Estimates, from a fitted model

For each compound: ML-estimated volume per atom [Å³]; ML-estimated total thermal conductivity [W/(m K)]; ML-estimated modulus of compression [GPa]; ML-estimated Debye temperature [K]
B2 F1 O4 Pr1: 10.81, 3.22, 120, 506
IVCl3: 27.7, 0.78, 12.6, 149
Bi2 Ca1 F7 O3 P1: 13.65, 0.79, 60, 285
Ba2 Fe1: 42.7, 1.97, 13.3, 105
H1 O3 Pb1 Rb1 Sn1: 18.83, 1.04, 25.0, 196
La1 Na10 Sn12: 30.0, 2.22, 26.5, 205
VH₈C₄Se₂F₄: 11.82, 1.62, 12.5, 213
FeVH14F4O8: 9.00, 1.55, 26.9, 382
tetragonal SiH₆C₂Se (space group P4₁2₁2): 12.61, 2.92, 7.7, 228
Cu2 Tl1 Zn1: 15.52, 45.9, 83, 182
H4 I2 O2 Rb4 Zn1: 24.6, 0.78, 15.2, 157
Au5 B2 Pd5: 14.39, 44.7, 169, 206
cubic Ca6 O8 Pd1 (space group Fm-3m): 13.51, 4.53, 117, 541
Ni2 O6 Sb1 Y1: 11.35, 5.4, 177, 525
Li2 O15 Se3 Sr5: 12.50, 1.80, 95, 425
hexagonal Er9 Ni1 W4 (space group P6₃/mmc): 24.1, 1.52, 73, 178